Estimated by a model fitted to DFT

[ML-predicted HSE06 hybrid DFT] alpha-quartz GeO2, F-for-O substitution next to a Cl-for-O substitution: Eb (positive means attraction) for Fermi energy at mid-gap = -0.3 eV
[ML-estimated HSE06 hybrid DFT] MgO in Fm-3m, La on Mg's site next to Sb on Mg's site: Eb (positive means attraction) for Fermi energy at the valence band edge = -1.2 eV
[estimated HSE06 hybrid DFT] beta-Ga2O3, Ga self-interstitial next to a Li-for-Ga substitution: Eb (positive means attraction) for Fermi energy at mid-gap = 4.16 eV
[estimated HSE06 hybrid DFT] monoclinic HfO2 in P21/c, Ca on Hf's site next to Na on Hf's site: Eb (positive means attraction) for (Ca_Hf-Na_Hf) (q = -1) from Ca_Hf (q = 0) + Na_Hf (q = -1) = 1.14 eV
[surrogate HSE06 hybrid DFT] monoclinic ZrO2 in P21/c, C on O's site next to interstitial vanadium (V, which isn't a vacancy): Eb (positive means attraction) for neutral defects = 3.5 eV
[ML-predicted HSE06 hybrid DFT] wurtzite GaN in P63mc, interstitial Be next to interstitial Co: Eb (positive means attraction) for (Be_i-Co_i) (q = +3) from Be_i (q = +2) + Co_i (q = +1) = -0.74 eV
[ML-estimated HSE06 hybrid DFT] 4H-SiC in P63mc, Sc on Si's site next to interstitial K: Eb (positive means attraction) for (Sc_Si-K_i) (q = +1) from Sc_Si (q = 0) + K_i (q = +1) = 0.49 eV
[estimated HSE06 hybrid DFT] anatase TiO2 in I41/amd, I on O's site next to interstitial F: Eb (positive means attraction) for (I_O-F_i) (q = +2) from I_O (q = +3) + F_i (q = -1) = 0.96 eV
[ML-predicted HSE06 hybrid DFT] sinoite (Si2N2O), W-for-Si substitution next to a Fe-for-Si substitution: Eb (positive means attraction) for (Fe_Si-W_Si) (q = -1) from Fe_Si (q = -1) + W_Si (q = 0) = 0.46 eV
[ML-predicted HSE06 hybrid DFT] cubic ZnS, C in an interstitial position next to a Mg-for-Zn substitution: Eb (positive means attraction) for (Mg_Zn-C_i) (q = +2) from Mg_Zn (q = 0) + C_i (q = +2) = 0.3 eV
[ML-estimated HSE06 hybrid DFT] tetragonal SrTiO3 in I4/mcm, In on Ti's site next to interstitial Cl: Eb (positive means attraction) for (In_Ti-Cl_i) (q = -2) from In_Ti (q = -1) + Cl_i (q = -1) = 0.06 eV
[estimated HSE06 hybrid DFT] c-Si, Ge at a substitutional site next to Ag at a substitutional site: Eb (positive means attraction) for (Ag_Si-Ge_Si) (q = +1) from Ag_Si (q = +1) + Ge_Si (q = 0) = 0.14 eV